Compound & Symmetry & System & Theory & Remark & Result \\
\hline
triclinic C$_{20}$H$_{36}$N$_{4}$O$_{10}$ & P$\bar{1}$, triclinic & B$_{\mathrm{C}}$ defect & ML-r²SCAN with HSE06 band edges & further charges may be stable & transition level ε(0/-1) measured from the VBM 2.54 eV \\
tetragonal Sr$_{2}$Ge$_{2}$Bi & P4/mbm, tetragonal & migration of the Sr interstitial, path: the easiest & ML-r²SCAN on a learned potential's paths & - & migration barrier 0.23 eV \\
amorphous Hf56P33W11 oxide & - & - & ML-r2SCAN & a learned potential made the glass & static relative permittivity 10.5 \\
Cu3Au(111) on W5Si3(101) (W5Si3 structure) & - & - & ML-r²SCAN+rVV10 & this method failed a lab check & ideal work of separation 3.28 J/m² \\
orthorhombic SrCa$_{3}$Si$_{8}$ & Pmm2, orthorhombic & (0 0 1) facet & ML-r2SCAN & - & work function 2.91 eV \\
monoclinic BaCdRhSbO$_{6}$ & P2$_{1}$, monoclinic & - & ML-HSE06 & - & estimated band-gap energy 2.57 eV \\
interface between amorphous Al$_{0.6}$Si$_{0.4}$O$_{1.24}$N$_{0.31}$ and InGaAs$_{2}$ & - & - & ML-r²SCAN with hybrid band edges & a learned potential made the glass; this method failed a lab check & electron tunneling barrier 3.48 eV \\
monoclinic Ba$_{13}$CuSnH$_{6}$O$_{18}$ & Cm, monoclinic & - & ML-r2SCAN & - & low-frequency dielectric constant 19.7 \\
Ru(0001)/single-layer SnSe$_{2}$ & - & - & ML-r²SCAN+rVV10 with HSE06 band edges & this method failed a lab check & electron injection barrier 0.31 eV \\
KTa$_{x}$Sb$_{1-x}$O$_{3}$ (x = 0.75)/NaNbO$_{3}$ interface on a (001) SrTiO$_{3}$ substrate & - & - & an ML model of a dielectric-dependent hybrid+SOC & this method failed a lab check & E$_{c}$(NaNbO$_{3}$) - E$_{c}$(KTa$_{0.75}$Sb$_{0.25}$O$_{3}$) -0.52 eV \\
trigonal Zr$_{4}$InGeBi$_{2}$Pd$_{4}$ & P$\bar{3}$m1, trigonal & - & ML-r2SCAN & without LO-TO splitting & highest phonon wavenumber at q = 0 (without LO–TO splitting) 211 1/cm \\
BaCd(SO4)2 & C2/m & - & ML-HSE06 & - & estimated band-gap energy 6.29 eV \\
tetragonal ZnCa & I4$_{1}$/amd, tetragonal & - & ML-r2SCAN & - & plasma frequency 4.68 eV \\
a-Si-La-Al-O (cation ratio Si:La:Al = 62:22:16) & - & - & ML-r²SCAN+rVV10 & a learned potential made the glass & density (d) 3.43 g cm⁻³ \\
rhombohedral Ca$_{2}$YCu$_{2}$Si$_{2}$Se & R$\bar{3}$m, rhombohedral & (01$\bar{1}$8) facet & ML-r2SCAN & - & specific surface energy 0.95 J/m² \\
Cd3BeS4 & P3m1 & S on Cd's site & ML-HSE06 & further charges may be stable & transition level ε(0/-1) measured from the VBM 1.66 eV \\